Estimates, from a fitted model

entry: CdP₁.₉₄As₀.₀₆ | ML-estimated band gap E_g | 1.92 electron volts
fwiw the ML-estimated Debye temperature of MoInO₄Cl is 255 kelvins
Inset: Ag2HI0.97Br0.03O; ML-estimated atomic volume = 19.5 Å³.
Ti₂ZnCaO₆; ML-estimated static dielectric constant ε(0); 86